- CsAgO (No. 139), (332) surface, from the bulk band edges: ML-r²SCAN+rVV10 VBM depth below vacuum 3.3 eV